None of the values below was calculated or measured; each is a machine-learned estimate of what the named method would yield. Some random noise has been added.

Using ML-HSE06, we find that the total binding energy (fully separated minus clustered, neutral charge states throughout) for the vacancy-dopant cluster SiSbV in α-germanium is 1.9 eV.
We consider Bi(0001) on B-terminated HfB₂(0001) with B impurities at 7.2e14 cm⁻² between them (remark: this method has passed no lab check, and failed one on pairs that react), for which the ML-r²SCAN+rVV10 relaxed work of separation (cost per unit area of detaching the film, with the impurity on the more favourable face) is 0.6 J m⁻².
At the ML-HSE06 level, the binding energy (energy released on pairing) for neutral defects for a Pt interstitial defect paired with a N interstitial defect in theta-Al2O3 is 4.6 eV.
Modelling the (Re_C + V_C) complex in C (Fd-3m) with ML-HSE06, one finds that the pair binding energy for neutral defects (energy released on pairing) is 7.5 eV.
In this work, the neutral-pair binding energy (positive when the pair is more stable than its separate neutral parts) for the first-neighbour pair formed by the S adatom and substitutional Mn on the Mo site in monolayer MoSe₂ at the ML-HSE06 level is 0.7 eV.
